Si0.44Al0.36Y0.2O1.05N0.45 glass by ML-r²SCAN+rVV10 (remark: a learned potential made the glass) => energy of formation -2.63 eV/atom